Crystal  Space group  Theory  Electronic permittivity by r2SCAN
MoRbO3F  P1  ML-r2SCAN  2.89